# Neural-network predictions for known or invented materials

Calculations on Ni<sub>6</sub>Zn<sub>6</sub>MgLi<sub>2</sub>Sr<sub>3</sub> (Cmm2) with ML-r2SCAN meta-GGA yield a wavelength of the dip in R(λ) of 477 nm.

Calculations on ZrScTe<sub>3</sub> (P-6c2) with ML-r2SCAN meta-GGA yield a wavelength of the dip in R(λ) of 554 nm.

Calculations on ordered Sr<sub>0.5</sub>Ca<sub>1.5</sub>Mn<sub>4</sub>GeP<sub>3</sub> (P-6) with ML-r2SCAN meta-GGA yield a wavelength of the dip in R(λ) of 494 nm.

Calculations on Pd<sub>9</sub>Al<sub>2</sub>Sc<sub>6</sub>Ca<sub>4</sub> (Fd-3m) with ML-r2SCAN meta-GGA yield a wavelength of the dip in R(λ) of 429 nm.

Calculations on GaIrCaSr (R3m) with ML-r2SCAN+rVV10 yield a wavelength of the dip in R(λ) of 631 nm.

Calculations on NiCuZn<sub>2</sub>Al<sub>3</sub>Ba (R3m) with ML-r2SCAN meta-GGA yield a wavelength of the dip in R(λ) of 571 nm.

Calculations on Li6Ca6MgN4 (R-3m) with ML-r2SCAN meta-GGA yield a wavelength of the dip in R(λ) of 523 nm.

Calculations on YCu2Al3 (P6/mmm) with ML-r2SCAN meta-GGA yield a wavelength of the dip in R(λ) of 513 nm.